crystal; symmetry; theory; resistivity–mean free path product along the best axis [×10⁻¹⁶ Ω m²]
rhombohedral La₁₅Co₂Ag₃Pd₂Rh₃; R3̄m, no. 166; ML-DFT (r2SCAN); 24
YSc2Ag; I4/mmm; ML-DFT (r2SCAN); 17
Sc5Ni2In; I4/mcm; ML-DFT (r2SCAN); 21
rhombohedral Sr₂CuPd₃As₄; R3, no. 146; ML-DFT (r2SCAN); 18
TiSnBiTeAs; C2; ML-DFT (r2SCAN); 50
tetragonal Zn₂PtCu; P4/mmm, no. 123; ML-DFT (r2SCAN); 8
Co4Pt4Ga; I4/mmm; ML-DFT (r2SCAN); 10
trigonal Sr₂MgSn₆; P3̄m1, no. 164; ML-DFT (r2SCAN); 14